A fitted model's guesses (not calculations).

Fe41Co25Ni18Zr16 amorphous alloy
functional: ML-r²SCAN
remark: a learned potential made the glass
mass density: 7.95 g/cc

Fe56Y23Si12B9 amorphous alloy
functional: ML-r²SCAN
remark: a learned potential made the glass
mass density: 5.85 g/cc

amorphous 61SnO2-21ZnO-18MgO (mol%)
functional: ML-r2SCAN+rVV10
remark: a learned potential made the glass
mass density: 6.00 g/cc

amorphous Ta68Y23N9 oxide
functional: ML-r2SCAN+rVV10
remark: a learned potential made the glass
mass density: 7.05 g/cc

a-Al0.43La0.33Si0.24O0.648N0.648
functional: ML-r2SCAN+rVV10
remark: a learned potential made the glass
mass density: 4.47 g/cc

Fe59Co18P23 amorphous alloy
functional: ML-r²SCAN
remark: a learned potential made the glass
mass density: 7.27 g/cc

amorphous Ni40Zr60
functional: ML-r²SCAN
remark: a learned potential made the glass
mass density: 7.29 g/cc

amorphous Hf45Ta25Si19Ni11 oxide
functional: ML-r2SCAN+rVV10
remark: a learned potential made the glass
mass density: 7.30 g/cc